Machine-learning estimates, not calculations

formula, functional, remark, result
rock-salt LaBi(100)/monoclinic LaNbO4(110) interface, estimated r2SCAN+rVV10, this method failed a lab check: work of separation, work of interfacial separation 0.8 J/m²
Pm-3n Nb3Te(100) on Pnma Ru4Si3(001), estimated r2SCAN+rVV10, -, work of interfacial separation 4.3 J/m²
P4/mmm TaRu(101) on P-3m1 BaMg2Sb2(10-11), estimated r2SCAN+rVV10, this method failed a lab check: work of separation, work of interfacial separation 1.6 J/m²
cubic Ba3SnO(111)/orthorhombic FeAl6(001) interface, estimated r2SCAN+rVV10, -, work of interfacial separation 1.7 J/m²
TiN(001)/YB2(10−11), estimated r2SCAN+rVV10, "this method has passed no lab check, and failed one on pairs that react", work of separation (WoS) 2 J/m²
hexagonal SrPd5(10-10)/rhombohedral RbSmSe2(10-11) interface, estimated r2SCAN+rVV10, this method failed a lab check: work of separation, work of interfacial separation 1.2 J/m²
orthorhombic La2TiO5(001)/orthorhombic BaSiN2(010) interface, estimated r2SCAN+rVV10, -, work of interfacial separation 0.7 J/m²
hexagonal Hf2S(0001)/tetragonal Ti2N(111) interface, estimated r2SCAN+rVV10, -, work of interfacial separation 3.9 J/m²
hexagonal WC(10-10)/tetragonal FePt(001) interface, estimated r2SCAN+rVV10, -, work of interfacial separation 5 J/m²
tetragonal TiSb2(112)/wurtzite-derived Zn2PN3(100) interface, estimated r2SCAN+rVV10, this method failed a lab check: work of separation, work of interfacial separation 1.4 J/m²
Fm-3m InTe(111) on Fm-3m Ir(100), estimated r2SCAN+rVV10, -, work of interfacial separation 2.9 J/m²
Fm-3m Rh(110) on P-3m1 La2O2Se(0001), estimated r2SCAN+rVV10, this method failed a lab check: work of separation, work of interfacial separation 1.7 J/m²
tetragonal TaO2(100)/B2 YAg(110) interface, estimated r2SCAN+rVV10, -, work of interfacial separation 1.9 J/m²
R-3m BaSiF6(10-10) on I-43d Sc4C3(100), estimated r2SCAN+rVV10, -, work of interfacial separation 1.1 J/m²
Pd(001) on Al-ended Ti2AlC(0001) (211 MAX structure), estimated r2SCAN+rVV10, "this method has passed no lab check, and failed one on pairs that react", work of separation (WoS) 5.1 J/m²
monoclinic Ni3Sn4(100)/fcc Ac(111) interface, estimated r2SCAN+rVV10, -, work of interfacial separation 2.7 J/m²